Properties predicted by machine learning for real and hypothetical materials.

| Compound | Symmetry | System | Method | Result |
|---|---|---|---|---|
| LuBiO4 | P2/c | temperature: 300 | ML-r²SCAN | r2SCAN-BTE orientationally averaged lattice thermal conductivity at 300 K in the isotopically pure limit 2.7 W/(m K) |
| K2AlCuSiAs4 | Cmcm | - | ML-r2SCAN+rVV10 | r2SCAN-BTE orientationally averaged lattice thermal conductivity at 300 K in the isotopically pure limit 1.6 W/(m K) |
| LaSbO4 (lanthanum orthoantimonate) | P4_1 | for T = 300 K | ML-r²SCAN | isotopically pure lattice thermal conductivity 2.9 W/(m K) |
| C6H4Br2N2NiO | P2/c | for T = 300 K | ML-r2SCAN+rVV10 | isotopically pure lattice thermal conductivity 1.9 W/(m K) |
| Ca4SnPbS6 | P-1 | temperature: 300 | ML-r²SCAN | r2SCAN-BTE orientationally averaged lattice thermal conductivity at 300 K in the isotopically pure limit 1.9 W/(m K) |
| Cu5O4 | Immm | - | ML-r²SCAN | r2SCAN-BTE orientationally averaged lattice thermal conductivity at 300 K in the isotopically pure limit 19 W/(m K) |
| Mg3GaN3 | C2/m | - | ML-r²SCAN | r2SCAN-BTE orientationally averaged lattice thermal conductivity at 300 K in the isotopically pure limit 7 W/(m K) |
| GaPSe3S | P1 | for T = 300 K | ML-r2SCAN+rVV10 | isotopically pure lattice thermal conductivity 4 W/(m K) |
| Na3Li3As2 | Cmce | - | ML-r2SCAN+rVV10 | r2SCAN-BTE orientationally averaged lattice thermal conductivity at 300 K in the isotopically pure limit 1.3 W/(m K) |
| Ti2Zn3GeN6 | Cm | for T = 300 K | ML-r²SCAN | isotopically pure lattice thermal conductivity 27 W/(m K) |
| AcTeO4Cl | C2/m | for T = 300 K | ML-r²SCAN | isotopically pure lattice thermal conductivity 1.3 W/(m K) |
| Cs2SiSeS2 | C2/m | for T = 300 K | ML-r2SCAN+rVV10 | isotopically pure lattice thermal conductivity 0.5 W/(m K) |
| VTlPS5 | C2/m | for T = 300 K | ML-r²SCAN | isotopically pure lattice thermal conductivity 0.7 W/(m K) |
| Si3Ga4 | P-43m | - | ML-r2SCAN+rVV10 | r2SCAN-BTE orientationally averaged lattice thermal conductivity at 300 K in the isotopically pure limit 20 W/(m K) |
| U3MgGe2H3Se11 | R3m | for T = 300 K | ML-r2SCAN+rVV10 | isotopically pure lattice thermal conductivity 1.9 W/(m K) |
| Sr3BaRb4Sb3AsO12 | P3 | - | ML-r²SCAN | r2SCAN-BTE orientationally averaged lattice thermal conductivity at 300 K in the isotopically pure limit 0.9 W/(m K) |
| HfRhSbO6 | P312 | - | ML-r²SCAN | r2SCAN-BTE orientationally averaged lattice thermal conductivity at 300 K in the isotopically pure limit 20 W/(m K) |
| Sc3As5O12 | I-43m | for T = 300 K | ML-r²SCAN | isotopically pure lattice thermal conductivity 1.9 W/(m K) |
| V4CeO12 | Pbcn | - | ML-r²SCAN | r2SCAN-BTE orientationally averaged lattice thermal conductivity at 300 K in the isotopically pure limit 1.5 W/(m K) |
| Li3PaSe4 | P-43m | - | ML-r²SCAN | r2SCAN-BTE orientationally averaged lattice thermal conductivity at 300 K in the isotopically pure limit 2.7 W/(m K) |
| Ba5O14P3 | P6_3/m | for T = 300 K | ML-r²SCAN | isotopically pure lattice thermal conductivity 1.1 W/(m K) |
| TlNpVO6 | C2 | at 300 K | ML-r²SCAN | isotopically pure lattice thermal conductivity 1.5 W/(m K) |
| Ba2H3Br | P-3m1 | for T = 300 K | ML-r²SCAN | isotopically pure lattice thermal conductivity 2.5 W/(m K) |
| MoBi6O12 | P31m | for T = 300 K | ML-r²SCAN | isotopically pure lattice thermal conductivity 1.1 W/(m K) |
| HgP2 | P43212 | at 300 K | ML-r²SCAN | isotopically pure lattice thermal conductivity 2.1 W/(m K) |
| Mg6OSe2S3 | C2/m | for T = 300 K | ML-r2SCAN+rVV10 | isotopically pure lattice thermal conductivity 4 W/(m K) |
| AuMgBaAs | F-43m | for T = 300 K | ML-r2SCAN+rVV10 | isotopically pure lattice thermal conductivity 0.7 W/(m K) |
| Zn3ScGaS6 | R3m | - | ML-r²SCAN | r2SCAN-BTE orientationally averaged lattice thermal conductivity at 300 K in the isotopically pure limit 10 W/(m K) |
| Ca2SrAs2 | P-3m1 | for T = 300 K | ML-r2SCAN+rVV10 | isotopically pure lattice thermal conductivity 4 W/(m K) |
| La2YH9C9O18 | C2 | temperature: 300 | ML-r²SCAN | r2SCAN-BTE orientationally averaged lattice thermal conductivity at 300 K in the isotopically pure limit 1.6 W/(m K) |
| SnIn2Se | I-42d | - | ML-r2SCAN+rVV10 | r2SCAN-BTE orientationally averaged lattice thermal conductivity at 300 K in the isotopically pure limit 4 W/(m K) |
| Cs6TlGaSb4 | P21/m | temperature: 300 | ML-r²SCAN | r2SCAN-BTE orientationally averaged lattice thermal conductivity at 300 K in the isotopically pure limit 0.24 W/(m K) |